According to ML-DFT (r2SCAN), Sc6Ni5 (Immm) has a mean sound speed of 3.16 km/s. At the ML-DFT (r2SCAN) level, ZnNi2PAs (P4/nmm, #129) shows a mean sound speed of 2.63 km/s. According to ML-DFT (r2SCAN), Pd3RuGe4 (Pm, #6) has a mean sound speed of 2.95 km/s. According to ML-DFT (r2SCAN), Sc2Zn3Cd3Co16 (P3, #143) has a mean sound speed of 2.65 km/s. At the ML-DFT (r2SCAN) level, Mg2N (Pbcn) shows a mean sound speed of 5.48 km/s. At the ML-DFT (r2SCAN) level, Sr3CuPtO6 (R-3c, #167) shows a mean sound speed of 3.25 km/s. At the ML-DFT (r2SCAN) level, Ba2CoMg (P63cm, #185) shows a mean sound speed of 1.24 km/s. According to ML-DFT (r2SCAN), ThZr5Ni2 (Amm2, #38) has a mean sound speed of 2.23 km/s. According to ML-DFT (r2SCAN), Ba6Mn2NiGe4Pt19 (Immm, #71) has a mean sound speed of 1.96 km/s. According to ML-DFT (r2SCAN), Ge3BiTe (R3m) has a mean sound speed of 1.70 km/s. According to ML-r2SCAN+rVV10, C11H7Ni2N3O7 (P-1, #2) has a mean sound speed of 3.07 km/s. At the ML-DFT (r2SCAN) level, FeRh2Ir3 (P4/mmm, #123) shows a mean sound speed of 3.52 km/s. At the ML-DFT (r2SCAN) level, Zr2NiPdAu2In2 (P-4m2, #115) shows a mean sound speed of 1.81 km/s. According to ML-r2SCAN+rVV10, TaSb3Bi8 (R-3m, #166) has a mean sound speed of 1.58 km/s. At the ML-DFT (r2SCAN) level, YS2Ge2 (P-3m1, #164) shows a mean sound speed of 2.25 km/s. According to ML-DFT (r2SCAN), La2Ge3Zn4Ga (P-4m2, #115) has a mean sound speed of 2.64 km/s.